Cu3Au-type Ir₃Hf by ML-r²SCAN → phonon-limited resistivity at 300 K 10.6 μΩ cm
Y2Au3Ir5 (Cmc21) by ML-r²SCAN → phonon-limited resistivity at 300 K 79 μΩ cm
Sc3Se4 (C2/m) by ML-r²SCAN → phonon-limited resistivity at 300 K 39.1 μΩ cm
Ta3Cd3N (Fd-3m) by ML-r²SCAN → phonon-limited resistivity at 300 K 83 μΩ cm